Output of a DFT surrogate for known or invented materials (not simulated directly):

Calculations on orthorhombic SnScB4 in Cmmm with ML-PBEsol yield a resistivity at 300 K of 10.5 μΩ cm.
With ML-PBEsol + SOC, we obtain for cubic Nb3Ti2Ge3C in P213 a resistivity at 300 K of 90 μΩ cm.
Calculations on orthorhombic ordered In0.5Ga0.5Sb2 in Pnc2 with ML-r²SCAN yield a resistivity at 300 K of 55 μΩ cm.
With ML-r²SCAN, we obtain for cubic InBa2TeO6 in Fm-3m a resistivity at 300 K of 31.2 μΩ cm.